Properties predicted by machine learning for known or invented materials (not calculations)

Calculations on the germanium–iridium anti-site defect pair in BaGeIrO6 in P-6c2 (charge: 0) with ML-r2SCAN yield a formation energy of a close antisite pair of 0.6 eV.

Calculations on La3Sn7/GaAs(001) with ML-r2SCAN yield a γ_int of -0.1 J m-2.

Calculations on amorphous Zn71Sn13Ga11Sb5 oxide with ML-r2SCAN+rVV10 (remark: a learned potential made the glass) yield a mass density of 5.8 g/cm3.

Calculations on MnZnSi in Cmcm with ML-r2SCAN yield an estimated Eg of 0.0 eV.

With ML-HSE06, we obtain for Ni16O31 in Fmm2 an estimated Eg of 1.8 eV.

Calculations on a Eu-on-Sc substitution in ScTaO4 in P2/c with ML-HSE06 (remark: further charges may be stable) yield a (0/−) charge transition level above the VBM of 4.2 eV.

With ML-r2SCAN, we obtain for SrNaMn2O6 in Pmn21 an estimated Eg of 0.0 eV.

With ML-r2SCAN with HSE06 band edges, we obtain for a Li-on-Zn substitution in BeZnSi2P4 in I-4 (remark: further charges may be stable) a (0/−) charge transition level above the VBM of 0.1 eV.

With ML-r2SCAN+rVV10 with HSE06 band edges, we obtain for monolayer BiOBr on NiTe2 (remark: this method failed a lab check) a φBn of -0.2 eV.

With ML-r2SCAN, we obtain for CdMg3Sn4N8 in P-4 an estimated Eg of 1.0 eV.

Calculations on CsNa2Sn2Cl7 in Cmc21 with ML-r2SCAN+rVV10 yield an effective mass of electrons of 0.6 m₀.

Calculations on the (001) surface of H3SbTe4 in I-42m with an ML model of the study of adsorption in HSE06+D4 (starting from r2SCAN+rVV10's structures) yield an energy of adsorption of CO from the D4-corrected HSE06 hybrid functional of -0.2 eV.